Surrogate-model predictions

At the ML-estimated r2SCAN+rVV10 level, NiAl(110) on a RuO₂(101) (rutile type) substrate (remark: this method has passed no lab check, and failed one on pairs that react) shows a separation work of 2.96 J/m^2.
At the ML-estimated r2SCAN+rVV10 level, I41/amd YSi2(001) on I-42m Cu2HgGeS4(110) (remark: this method failed a lab check: work of separation) shows an ideal work of separation (W_sep) of 1.25 J/m^2.
According to ML-estimated r2SCAN+rVV10, the face-centered cubic Rh(111)/cubic LaSn₃(110) interface has an ideal work of separation (W_sep) of 3.15 J/m^2.
According to ML-estimated r2SCAN+rVV10, P-6m2 MoC(10-10) on I-42d CuBSe2(110) (remark: this method failed a lab check: work of separation) has an ideal work of separation (W_sep) of 1.49 J/m^2.
At the ML-estimated r2SCAN+rVV10 level, Fm-3m SnTe(100) on F-43m GaN(110) shows an ideal work of separation (W_sep) of 1.08 J/m^2.
At the ML-estimated r2SCAN+rVV10 level, Cmcm VB(010) on Fd-3m LaMg2(110) shows an ideal work of separation (W_sep) of 2.91 J/m^2.
According to ML-estimated r2SCAN+rVV10, P-4m2 AlGaAs2(112) [zincblende (110)] on Pnma Bi2S3(100) has an ideal work of separation (W_sep) of 0.49 J/m^2.
At the ML-estimated r2SCAN+rVV10 level, P-3m1 Pr2O3(0001) on R-3m Ba2PCl(10-14) shows an ideal work of separation (W_sep) of 0.79 J/m^2.
According to ML-estimated r2SCAN+rVV10, R-3m Ba3P2O8(0001) on F-43m YPtSb(100) has an ideal work of separation (W_sep) of 0.38 J/m^2.
At the ML-estimated r2SCAN+rVV10 level, Fm-3m PrH2(110) on Fm-3m LaH2(110) shows an ideal work of separation (W_sep) of 1.81 J/m^2.
At the ML-estimated r2SCAN+rVV10 level, the hexagonal Be(0001)/cubic PbS(110) interface (remark: this method failed a lab check: work of separation) shows an ideal work of separation (W_sep) of 0.83 J/m^2.
According to ML-estimated r2SCAN+rVV10, I-42d AgInSe2(110) on F-43m AlSb(110) has an ideal work of separation (W_sep) of 1.26 J/m^2.
At the ML-estimated r2SCAN+rVV10 level, the cubic Fe₃O₄(111)/hexagonal Hf₂S(0001) interface shows an ideal work of separation (W_sep) of 3.25 J/m^2.
According to ML-estimated r2SCAN+rVV10, the cubic Fe(110)/Co2Si-type Ni₂Ge(100) interface has an ideal work of separation (W_sep) of 3.7 J/m^2.
At the ML-estimated r2SCAN+rVV10 level, the orthorhombic Cu₂SnTe₃(121)/trigonal AgScSe₂(101̄2) interface (remark: this method failed a lab check: work of separation) shows an ideal work of separation (W_sep) of 0.52 J/m^2.
At the ML-estimated r2SCAN+rVV10 level, the L12 Ni₃Si(110)/tetragonal Mo₅Si₃(110) interface shows an ideal work of separation (W_sep) of 5.22 J/m^2.
According to ML-estimated r2SCAN+rVV10, P63/mmc NiAs(10-10) on R-3 CaSnF6(01-12) (remark: this method failed a lab check: work of separation) has an ideal work of separation (W_sep) of 0.31 J/m^2.
According to ML-estimated r2SCAN+rVV10, Rh(001) on Ta-ended TaN(10−12) (tungsten carbide structure) (remark: this method has passed no lab check, and failed one on pairs that react) has a separation work of 5.67 J/m^2.
At the ML-estimated r2SCAN+rVV10 level, P63/mmc AuSn(10-11) on Pm-3n V3Si(100) shows an ideal work of separation (W_sep) of 2.91 J/m^2.
According to ML-estimated r2SCAN+rVV10, the cubic ZrC(100)/hexagonal NbAu₂(101̄1) interface has an ideal work of separation (W_sep) of 2.56 J/m^2.
According to ML-estimated r2SCAN+rVV10, the hexagonal MoN(101̄1)/rhombohedral InF₃(011̄2) interface (remark: this method failed a lab check: work of separation) has an ideal work of separation (W_sep) of 1.83 J/m^2.
At the ML-estimated r2SCAN+rVV10 level, Fm-3m ZrN(100) on Cmcm InI(010) (remark: this method failed a lab check: work of separation) shows an ideal work of separation (W_sep) of 0.76 J/m^2.
At the ML-estimated r2SCAN+rVV10 level, Ca(001) on Ni2Si(210) (Co2Si structure) (remark: this method has passed no lab check, and failed one on pairs that react) shows a separation work of 2.31 J/m^2.
According to ML-estimated r2SCAN+rVV10, Fm-3m Rb2PtCl6(111) on R-3m TlErS2(0001) has an ideal work of separation (W_sep) of 0.2 J/m^2.